Surrogate-model predictions for possibly hypothetical materials

We ran ML-r2SCAN with HSE06's shift on melt-quenched amorphous (Ta₂O₅)₀.₇₇(PbO)₀.₂₃ (remark: a learned potential made the glass; this method failed a lab check) and found that its estimated Tauc optical gap is 4.5 eV. We ran ML-r²SCAN on Al₁₅LuMg₂₄N₃₂ (P1) (temperature: 300) and found that its direction-averaged phonon thermal conductivity of the isotopically pure crystal at 300 K from the Boltzmann transport equation with r2SCAN is 25 W/(m K). We ran ML-r2SCAN with hybrid band edges on the interface between amorphous Zr₀.₉Si₀.₁O₂ and GaN (remark: a learned potential made the glass; this method failed a lab check) and found that its electron injection barrier is 1.5 eV. We ran ML-r²SCAN on a V₂Ga₅ contact on ZnO(10-10) and found that its specific interface energy γi is 1.1 J m⁻². We ran ML-HSE06 on Cl₅NSn₂(001) (P2₁/c) (from the bulk band edges) and found that its E_vac − E_VBM is 8.5 eV. We ran ML-r2SCAN+rVV10 with HSE06 band edges on the IrSi(011) (Pnma)/CsPbF₃(100) (Pm-3m) interface (remark: this method failed a lab check) and found that its ΦBn is 1.5 eV. We ran ML-r²SCAN on melt-quenched amorphous Co₄₃Si₄₆B₁₁ (remark: a learned potential made the glass) and found that its ρ is 6.0 g cm⁻³. When Ta on O's site in K3GdSc2O6 (C2/m) is calculated with ML-HSE06 (remark: further charges may be stable), the (+1/0) level relative to the valence band maximum is 3.5 eV. When BiTeI (P3m1) is calculated with ML-r²SCAN, the high-frequency dielectric constant ε∞ (r2SCAN) is 11. When Pnma SrTa2O6(001) on R-3m TlSbTe2(10-14) is calculated with ML-r2SCAN+rVV10 with HSE06 band edges, the valence band lineup (film measured from the substrate) is -3.7 eV. We ran ML-r²SCAN on Lu4NiCo3C4 (P42/mmc) and found that its G is 73 GPa. When KPuH2Br8 (P-1) is calculated with ML-r2SCAN+rVV10, the effective hole mass is 5 m0. We ran ML-r2SCAN with HSE06 band edges on O incorporated on the N sublattice (ON) in N₂SiZn (Pna2₁) (remark: further charges may be stable) and found that its (+1/0) level relative to the valence band maximum is 4.6 eV. We ran ML-r²SCAN on Al₈As₈BaSr₃Y₄(102) (Amm2) and found that its surface energy is 0.7 J m⁻². We ran ML-r²SCAN on LaMgAlGa2 (I-4m2) and found that its G is 44 GPa. When MgInAgHg5Se8 (P-1) is calculated with ML-r2SCAN+rVV10, the G is 12 GPa. When a dilute Ti dopant in Nb is calculated with ML-r²SCAN, the solution energy relative to the elemental solute is 0.2 eV. When amorphous Ta48Bi37Si15 oxide is calculated with ML-r2SCAN+rVV10 (remark: a learned potential made the glass), the ρ is 7.4 g cm⁻³. When AlF₃(11−20) with a Be(0001) overlayer is calculated with ML-r2SCAN+rVV10 with HSE06 band edges, the ΦBn is 2.5 eV. We ran ML-r2SCAN+rVV10 on Br₄CdCsTl (P2₁/m) and found that its effective hole mass is 1.6 m0. We ran ML-r²SCAN on Bi₃ClO₄ (C2/c) and found that its high-frequency dielectric constant ε∞ is 4.9. When As on Si's site in Ge3Si13 (P1) is calculated with an ML model of the study of a defect (r2SCAN, against HSE06's band edges) (remark: further charges may be stable), the E_f(defect) at EF = (EV + EC)/2 for the most favorable chemical potentials is 0.4 eV. When CuF₆U (P-1) is calculated with ML-r2SCAN+U, the effective hole mass is 4 m0. When a NiSb contact on CdSe(000-1) is calculated with ML-r²SCAN, the specific interface energy γi is 0.7 J m⁻².